Surrogate-model predictions for real and hypothetical materials (not first-principles results).

When Sr₂RaO₃(100) surface (space group No. 15) is calculated with ML-r²SCAN, the ionization potential is 3.19 eV.